Machine-learning estimates, not calculations

Formula  Symmetry  Case  Theory  Remark  Result
monoclinic HfO2  -  W_Hf-Cr_i complex  estimated HSE06  -  binding energy (positive if they attract) (W_Hf(+2) + Cr_i(+4) → W_Hf–Cr_i(+6)) -1.42 eV
zinc-blende GaAs  -  Sc atom occupying a Ga site beside an Ag_Ga substitution  ML-estimated HSE06  shallow levels aren't counted  location of ε(-1/-2) above the valence band edge 0.58 eV
zircon-type HfSiO4  -  P on O's site next to interstitial N  ML-predicted HSE06  -  binding energy in the neutral charge state 2.6 eV
sapphire (Al2O3)  -  Fe_Al-Y_Al complex  estimated HSE06  -  binding energy (positive if they attract) (Fe_Al(+1) + Y_Al(0) → Fe_Al–Y_Al(+1)) 0.34 eV
wurtzite GaN  P63mc  Li on Ga's site next to interstitial C  ML-HSE06  -  fixed-charge binding energy for Li_Ga(0) + C_i(+2) → Li_Ga–C_i(+2) 3.26 eV
Cu2O  Pn-3m  interstitially diffusing K with charge +1, cuprite  ML-estimated r2SCAN  -  energy barrier for diffusion (excluding formation) 0.23 eV
InGaZnO4  P2/m  Sn on Ga's site next to interstitial Cr, an ordered alloy  ML-HSE06  shallow levels aren't counted  thermodynamic charge transition level (+4/+3) from the valence band 0.8 eV
CdTe  F-43m  S on the Te site paired with a Te vacancy with charge -2, zinc-blende  estimated HSE06  -  activation energy for migration 1.85 eV
β-Ga2O3  -  Re on Ga's site next to interstitial Li  surrogate HSE06  -  fixed-charge binding energy (q = +2) -0.38 eV
LiTaO3  -  mobile interstitial S, q = -2, rhombohedral  estimated HSE06  -  long-range migration barrier 1.23 eV
α-quartz SiO2  -  interstitial Na atom as a nearest neighbour of one K atom in place of a host Si atom  estimated HSE06  -  binding energy with the Fermi level at the conduction band's bottom 1.04 eV
zinc-blende InP  -  La-on-In substitution and the Be-on-In substitution side by side  ML-HSE06  -  association energy for Be_In(-1) + La_In(0) → Be_In–La_In(-1) 0.2 eV
SiC  -  -2 state of O_C–V_C pair, 4H  ML-estimated r2SCAN  -  migration barrier 3.89 eV
HfZrO4  Pc  substitutional scandium on the zirconium sublattice next to substitutional silicon on the hafnium sublattice, an ordered alloy  ML-HSE06  -  defect-pair binding energy for Sc_Zr(-1) + Si_Hf(-1) → Sc_Zr–Si_Hf(-2) 0.06 eV
fluorite-type CoSi2  -  C_Co bound to a nearest-neighbour Co vacancy  surrogate r2SCAN  -  activation energy for migration 2.98 eV
quartz-type GeO2  -  As occupying one O site and substitutional Lu on the Ge site side by side  ML-HSE06  -  binding energy of the pair in charge state 0 1.64 eV
bixbyite In2O3  -  Li_In substitutional defect adjacent to Mg on the In sublattice  ML-predicted HSE06  -  association energy for Li_In(0) + Mg_In(-1) → Li_In–Mg_In(-1) 0.71 eV
β-Si3N4  -  Be substituting for Si next to Ti on the Si site  ML-HSE06  shallow levels aren't counted  position of the -2/-3 level above the VBM 4.9 eV
zinc-blende SiGe  -  Sn on Ge's site next to interstitial C, an ordered alloy  ML-HSE06  shallow levels aren't counted  transition level above valence band (0/-1) 0.92 eV
bulk hexagonal BN  -  In atom occupying a B site paired with In at a B site  ML-HSE06  shallow levels aren't counted  +1/0 charge-state transition energy above the VBM 0.86 eV
cubic diamond (C)  -  Pd on C's site next to a vacancy of C  ML-predicted HSE06  -  fixed-charge binding energy for Pd_C(+1) + v_C(0) → Pd_C–v_C(+1) 8.77 eV
molybdenite (MoS2)  P63/mmc  defect pair of a substitutional nitrogen impurity at the sulfur site and interstitial vanadium  surrogate HSE06  -  binding energy Eb (> 0 is attractive) for N_S^-1 + vanadium_i^+2 → (N_S-vanadium_i)^+1 1.55 eV
silicon  -  Au occupying one Si site and the Ag_Si substitutional defect on neighbouring sites  estimated HSE06  -  defect-pair binding energy for Ag_Si(0) + Au_Si(+1) → Ag_Si–Au_Si(+1) 1.63 eV
B4 ZnO  -  C on O's site next to a vacancy of Zn  estimated HSE06  -  binding energy of the +4 complex 6.17 eV